Approximate values from a learned model (not first-principles results):

Crystal & Space group & System & Method & Remark & Result \\
\hline
monoclinic Ba₂ErBiO₆ & C2/m, monoclinic & carbon atom occupying a bismuth lattice site (C_Bi) & an ML model of the study of a defect (r2SCAN, against HSE06's band edges, with one trapped carrier's self-interaction removed) & further charges may be stable & defect's formation energy in mid-gap, under the growth that favours it 2.8 eV \\
monoclinic BaGa₂Si₂O₈ & C2/c, monoclinic & oxygen vacancy defect (Vac_O), under the most favorable growth conditions for the defect & ML-r2SCAN with HSE06 band edges & further charges may be stable & formation energy with Fermi level in mid gap 1.2 eV \\
monoclinic NScO₄ & P2/c, monoclinic & interstitial hydrogen (Hᵢ), under the most favorable growth conditions for the defect & ML-r2SCAN with HSE06 band edges & further charges may be stable & formation energy with Fermi level in mid gap 0.9 eV \\
monoclinic Li₂MgSi₅O₁₂ & P2/c, monoclinic & lithium vacancy defect (Vac_Li), under the most favorable growth conditions for the defect & ML-r2SCAN with HSE06 band edges & further charges may be stable & formation energy with Fermi level in mid gap -0.1 eV \\
monoclinic RbSb₂ & C2/m, monoclinic & interstitial hydrogen (Hᵢ), under the most favorable growth conditions for the defect & ML-r2SCAN+rVV10 with HSE06 band edges & further charges may be stable & formation energy with Fermi level in mid gap 1.4 eV \\
Mg2ZnSeS2 & Cmc21 & N on Se's site, in the growth that favours it most & ML-r2SCAN with HSE06 band edges & further charges may be stable & formation energy with Fermi level in mid gap 1.9 eV \\
MgZnO2 & P3m1 & Au on O's site, in the growth that favours it most & ML-r2SCAN with HSE06 band edges & further charges may be stable & formation energy with Fermi level in mid gap 3.0 eV \\
monoclinic Pb₂NbO₂(SeO₃)₂Cl & P2₁, monoclinic & fluorine atom occupying an oxygen lattice site (F_O), under the most favorable growth conditions for the defect & ML-r2SCAN with HSE06 band edges & further charges may be stable & formation energy with Fermi level in mid gap 0.1 eV \\